At the ML-r2SCAN0 level, tetragonal ordered Ba₀.₅Ca₀.₅O [P4/mmm] shows a static dielectric constant ε_0 of 42.5.
At the ML-r2SCAN meta-GGA level, monoclinic Y₂Mn₂Zn₂C [C2/m] shows an estimated E_g of 0.00 eV.
According to ML-r2SCAN meta-GGA, Y4Mg2Zn2Ga7Cu7 [P4/mmm] has a heat of formation of -0.41 eV per atom.
According to ML-r2SCAN+rVV10 with HSE06 band edges, tetragonal MgF₂(100) contacted by orthorhombic Pd₂B(101) (remark: this method failed a lab check) has an n-type barrier height of 3.15 eV.
According to ML-r2SCAN+D3, a-As–Sb–Se–S (22 at.% As, 26 at.% Sb, 26 at.% Se and 26 at.% S) (remark: a learned potential made the glass) has an energy of formation of -0.11 eV per atom.
According to ML-r2SCAN meta-GGA, amorphous Ge32Si15P9Se44 (remark: a learned potential made the glass) has a total dielectric constant (electronic + ionic) of 14.4.
At the ML-r2SCAN+rVV10 level, monoclinic KBaBiWO₆ (100) [P2₁/m] shows a specific surface energy of 0.45 J/m2.
According to ML-r2SCAN meta-GGA, tetragonal RbBaAsO₄ (001) [P4/nmm] has an E_vac − E_VBM of 4.53 eV.
At the ML-r2SCAN+rVV10 with HSE06 band edges level, I4/mcm Ta5Ge3(110) on Fddd BaAu2P4(001) (remark: this method failed a lab check) shows an n-type barrier height of 0.39 eV.
At the ML-r2SCAN+rVV10 with HSE06 band edges level, As vacancy in CsSiAsTe [P-43m] (remark: further charges may be stable) shows an ε(0/1−) − E_v of 1.01 eV.
At the ML-r2SCAN meta-GGA level, monoclinic Ag₂UO₄ [C2/c] shows a r2SCAN-calculated ε_inf of 5.81.
At the ML-r2SCAN with HSE06 band edges level, the TiPt₈/AlN(101̄0) interface (remark: this method failed a lab check) shows an n-type barrier height of 3.07 eV.
At the ML-r2SCAN+rVV10 level, hexagonal Nb₂MoO₆ (101̄0) [P6₃/mcm] shows a vacuum work function of 4.22 eV.
According to ML-r2SCAN meta-GGA, a-AlTaTiGeOx (Al:Ta:Ti:Ge = 70:14:8:8) (remark: a learned potential made the glass) has an energy of formation of -3.01 eV per atom.
At the ML-r2SCAN+rVV10 level, matlockite-type NdOCl(001) on a hexagonal InGaO₃(101̄2) substrate (remark: this method failed a lab check) shows an ideal work of separation of 0.78 J/m2.
According to ML-PBEsol+SOC, Sc3AuSi3 [C2/m] has a bulk resistivity at room temperature of 64 uOhm cm.
According to ML-RPBE, the (211) surface of Cs5Ga2 [P4/mmm] has a RPBE adsorption energy of N of 0.23 eV.
At the ML-RPBE level, tetragonal BaInAsF (101) [P4/nmm] shows a RPBE adsorption energy of H of 0.00 eV.
According to ML-r2SCAN+rVV10, the (1-11) surface of MoIn3Al8Sb12 [P1] has a specific surface energy of 0.72 J/m2.
At the ML-HSE06 hybrid DFT level, monoclinic Y₂₄Al₇FeO₄₈ [Cm] shows an estimated E_g of 4.27 eV.
According to ML-r2SCAN meta-GGA, tetragonal In₄Ga₂Ge₂Se₅ [I4₁/a] (remark: without LO-TO splitting) has a highest Γ-point phonon frequency of 269 cm⁻¹.
At the ML-G0W0 with spin-orbit coupling level, hexagonal ordered ZnTe₀.₅S₀.₅ [P6̄2m] shows an estimated E_g of 1.68 eV.
According to ML-r2SCAN with HSE06 band edges, the gallium vacancy in trigonal Y₃Ga₅HfO₁₄ [P321] (at the chemical potential limit most favorable to the defect) (remark: further charges may be stable) has a formation energy for E_F in the middle of the band gap of 3.01 eV.
According to ML-r2SCAN+rVV10 with HSE06 band edges, quartz-structured SiO₂(0001) covered by Ru(0001) has an n-type barrier height of 2.70 eV.
At the ML-r2SCAN+rVV10 level, orthorhombic La₂PdO₅(O₂) [Pbca] shows an estimated E_g of 0.76 eV.
At the ML-RPBE level, orthorhombic ScNi₂SnPd₂ (111) [Pnma] shows a vacuum work function of 4.00 eV.
At the ML-r2SCAN meta-GGA level, rhombohedral Ni₂ZnGa₄ [R3̄m] shows an estimated E_g of 0.00 eV.
According to ML-r2SCAN meta-GGA, Ba2CuAu6Ge [R3] has a heat of formation of -0.46 eV per atom.
According to ML-r2SCAN+U, monoclinic K₂MnSiAsO₇ [Cm] (remark: without LO-TO splitting) has a highest Γ-point phonon frequency of 1010 cm⁻¹.
According to ML-r2SCAN meta-GGA, monoclinic La₃Y₂In₃ [C2/m] has a shear modulus μ of 23.3 GPa.
At the ML-r2SCAN meta-GGA level, tetragonal CrSnNbO₆ [P4₂nm] shows a mean linear CTE at 300 K of 4.1 ×10⁻⁶ K⁻¹.
According to ML-r2SCAN meta-GGA, monoclinic HfGeO₄ [P2₁/c] has a static dielectric constant ε_0 of 21.8.